Estimates, from a fitted model

ML-estimated band gap energy [eV]
La0.097Ga0.903As is 1.14
Si4B4Ru is 1.63
yttrium sesquiselenide (Y2Se3) is 2.22
BaEu2O13Pr6 is 3.34
SiTe0.12PdS2.88 is 1.79
ErNi0.96Sb0.9Pd0.1 is 0.10
RuSi2 is 0.83
tetragonal Be2GeP4Sn (I-4, No. 82) is 1.69
CuLa(AsS3)2 is 1.83
CdNb2CuO7 is 2.43
BiMgS is 0.57
Hf0.02O2Zr0.98 is 5.33
BiHS2 is 1.42
Ca2MgS7Si2 is 3.88
BiCsS4Sn is 1.81
Bi1.4Sb0.6Se2S is 0.60